All values below are estimates from a machine-learned model of what the named method would give, not calculations or measurements. Some random noise has been added.

Method: ML-predicted r2SCAN; property: interfacial dopant segregation energy; structure: Cu on Ge(110) with C occupying one Ge site at the interface (remark: an idealized interface); value: -0.1 eV.
Here the segregation energy (energy change on moving the dopant from inside the semiconductor to its most stable interface site) for the Mo_i defect located at the Si(110)/Er3Si5 (AlB2 type with ordered vacancies) boundary (remark: an idealized interface) is given by ML-predicted r2SCAN as about -1.77 eV.
For the interfacial dopant segregation energy for an interstitial Cr atom sitting between the CoAl film and the Si(001) surface (remark: an idealized interface), the ML-predicted r2SCAN value is -1.6 eV.
At the ML-predicted r2SCAN level, the segregation energy (dopant energy at the best interface site minus that inside the semiconductor) for Bi at a site normally held by Si at the interface of HfGe2 on Si(110) (remark: an idealized interface) is -1.11 eV.
In the case of N substituting for Ge located at the Ge(001)/amorphous La0.6Al0.4O1.5 boundary (remark: an idealized interface; a learned potential made the glass), the segregation energy (final minus initial energy as the dopant leaves the semiconductor interior for the best interface site) from ML-predicted r2SCAN is about -1.2 eV.
Density functional theory with ML-predicted r2SCAN puts the best-site segregation energy for an interstitial F atom at the TaNi2Ga (relaxed from COD 1522471)/Si(110) interface (remark: an idealized interface) at about -1.4 eV.
For Sb occupying one Si site at the buried interface of Cr-covered SiGe(110) (remark: an idealized interface), the ML-predicted r2SCAN interface segregation energy is -0.52 eV.
System: C occupying one Si site at an interface site in the amorphous Al0.9Mg0.1O1.45/SiGe(001) stack (remark: an idealized interface; a learned potential made the glass); functional: ML-predicted r2SCAN; interfacial segregation energy: about -1.38 eV.
Modelling Ga at a site normally held by Si at the junction of Ca5Ge3 and Si(001) (remark: an idealized interface) with ML-predicted r2SCAN, one finds that the interface segregation energy is -1.26 eV.
Next is the Li_i defect sitting between the Hf3Ge2 (U3Si2 type) film and the Si(001) surface (remark: an idealized interface), where ML-predicted r2SCAN puts the bulk-to-interface transfer energy (dopant energy at the best interface site minus that in the semiconductor) at 0.0 eV.
We consider the NiP3 (relaxed from COD 1526484)/Si(110) interface with an interstitial Pd atom (remark: an idealized interface), for which the ML-predicted r2SCAN segregation energy (best interface site versus semiconductor bulk, negative values favour pile-up) is about -1.52 eV.
At the ML-predicted r2SCAN level, the interfacial dopant segregation energy for one S atom in an interstitial position at the Si(001) face beneath a layer of YSe (relaxed from COD 1538958) (remark: an idealized interface) is -3.0 eV.
Q: What is the ML-predicted r2SCAN bulk-to-interface segregation energy for an interface between PtGe and Si(111) containing the Cu interstitial (remark: an idealized interface)? A: -1.40 eV.
[ML-predicted r2SCAN] The segregation energy (negative when the best interface site is more stable than a site inside the semiconductor) for the Al_i defect at the interface between YPb2 (relaxed from COD 1523371) and Si(111) (remark: an idealized interface) is about -2.2 eV.
At the ML-predicted r2SCAN level, the solute segregation energy (energy with the dopant at its preferred interface site less that with it in the semiconductor) for Co at an interstitial site at the interface that Ge(001) forms with amorphous SiO2 (remark: an idealized interface; a learned potential made the glass) is about -0.5 eV.
For a substitutional Ge atom at the interface of BeAu (relaxed from COD 1510595) on Si(111) (remark: an idealized interface), the ML-predicted r2SCAN interface segregation energy is about 0.0 eV.
Our ML-predicted r2SCAN estimate of the segregation energy (best interface site versus semiconductor bulk, negative values favour pile-up) for the Ag interstitial at the interface between FeGe (FeSi type) and Ge(001) (remark: an idealized interface) is -1.77 eV.
